monolayer BiOCl supported on Au(111) was studied in ML-r2SCAN+rVV10 with HSE06 band edges (remark: this method failed a lab check), where its electron barrier equals 0.13 eV. Within ML-r²SCAN, Pt3Nb/a-HfO2, interfacial oxygen 2 nm⁻² (remark: a learned potential made the glass) is found to have a unrelaxed work of separation of 3.01 J/m². a Nb(110) coating on Li-terminated LiAlO2(101) was studied in ML-r2SCAN+rVV10 (remark: this method failed a lab check), where its work of separation equals 1.16 J/m². amorphous SiMgON (29 at.% Si, 7.7 at.% Mg, 58.2 at.% O and 5.1 at.% N) was studied in ML-r2SCAN+rVV10 (remark: a learned potential made the glass), where its density equals 2.49 g/cm³. crystalline IrTc/a-Al2O3, interfacial oxygen 7 nm⁻² was studied in ML-r²SCAN (remark: a learned potential made the glass; this method failed a lab check), where its effective work function equals 6.08 eV. the InAs/MgSeTe (Te content 6.25%) heterojunction, (001) orientation, at the in-plane lattice constant of GaAs was studied in ML-HSE06 with spin–orbit coupling (remark: this method failed a lab check), where its electron barrier from the first layer into the second equals 1.03 eV. MoCuSi (space group P4/nmm) was studied in ML-r2SCAN, quasi-harmonic to first order, where its mean linear thermal expansion at 300 K by r2SCAN equals 9.0 10⁻⁶/K. Within ML-r²SCAN, Sc2ZrSe9 (space group P4/mmm, No. 123) is found to have a shear modulus of 27.0 GPa. Within ML-r²SCAN, Sb2Mg3Ni2 (space group Cmmm, No. 65) is found to have a shear modulus of 27.6 GPa. Re3Au/a-HfSiO4, interfacial oxygen 2 nm⁻² was studied in ML-r²SCAN (remark: a learned potential made the glass; this method failed a lab check), where its effective work function equals 4.98 eV. MoSe2(0001) deposited on RbNdSe2(0001) was studied in ML-r2SCAN+rVV10 with HSE06 band edges (remark: 4f levels left out), where its valence offset (film less substrate) equals -0.96 eV. Within ML-r2SCAN+rVV10, LaIn3Se6 (space group P21/m, No. 11) is found to have a hole mass of 1.03 m_e. Within ML-r²SCAN, CaMoSn (space group P4/nmm) is found to have a shear modulus of 32.0 GPa. AuSn4(110) on SnSe(100) [Pnma] was studied in ML-r2SCAN+rVV10 with HSE06 band edges (remark: this method failed a lab check), where its electron barrier equals 0.39 eV. Within ML-r2SCAN+rVV10, the (10-4) surface of Ga3SiAg2S6 (space group P21/c) is found to have an ionization potential of 5.66 eV. Within ML-r2SCAN+rVV10 with HSE06 band edges, P63mc BeO(10-10) on P63mc CdSe(11-20) is found to have a valence offset (film less substrate) of -2.53 eV. Within ML-r²SCAN, a dilute Nb solute in Zn (space group Fm-3m) is found to have a heat of solution from its element of 0.27 eV. amorphous bismuth tantalum barium oxide (Ta/(Bi+Ta+Ba) = 0.4, Ba/(Bi+Ta+Ba) = 0.08) was studied in ML-r²SCAN (remark: a learned potential made the glass), where its static dielectric constant equals 24.2. Ni(111) on KTaO3(110) (cubic perovskite structure) was studied in ML-r2SCAN+rVV10 with HSE06 band edges, where its electron barrier equals -0.20 eV. Er8Si3Ag12Sb21Pt16 (space group R-3m, No. 166) was studied in ML-r²SCAN, where its shear modulus equals 34.5 GPa. SrSnO3/SrZr0.75Sn0.25O3 on SrZrO3(001) was studied in an ML model of a dielectric-dependent hybrid with spin–orbit coupling (remark: this method failed a lab check), where its electron barrier from the first layer into the second equals 2.28 eV. HfSi15C16 (space group P3m1, No. 156) was studied in ML-r²SCAN, where its bulk modulus equals 223 GPa. Within ML-r²SCAN, a (011) slab of pentahydrite (MgSO4·5H2O) is found to have a surface energy of 0.32 J/m2. Ga11RhMo6O24 (space group P1, No. 1) was studied in ML-HSE06, where its predicted band gap equals 2.03 eV.